Estimates, from a fitted model

# ML-estimated shear modulus [GPa]; ML-estimated volume per atom [Å³]; ML-estimated Debye temperature θ_D [kelvins]; ML-estimated ΔH_f [eV per atom]; ML-estimated highest phonon frequency [cm⁻¹]
Zr0.05Sc0.95: 30.4 24.9 340 -0.13 240
Mg3La0.9154Tb0.0796Bi0.995Te0.01: 26.7 26.8 238 -0.47 240
LiInGe3O8 (#2): 45.0 12.12 437 -2.01 940
Sr2ZnCoO4: 49.1 14.00 383 -2.31 630
F6Te: 7.7 15.23 179 -2.07 730
Mg2MnGa: 36.2 17.48 359 -0.11 290
Zr2.11Ni2Sn0.89: 65 17.07 353 -0.64 260
Sc0.7Tm0.3: 30.1 26.6 262 -0.11 210
Hf0.75S0.25 (#191): 59 19.35 234 -0.88 370
Be2Br (#227): 30.1 15.34 385 -0.55 740
Ge4Pd3: 40.8 16.58 277 -0.40 240
FeMn2: 82 12.07 443 -0.04 310
CoSiSe3 (#167): 21.6 21.2 229 -0.49 530
MnPtNi: 83 13.46 327 -0.33 260
HoOI: 25.3 23.5 203 -3.01 510
Ni4Sn9Sb3: 38.4 21.7 244 -0.22 210
Cs7MgGe2F17: 12.4 19.82 211 -3.08 580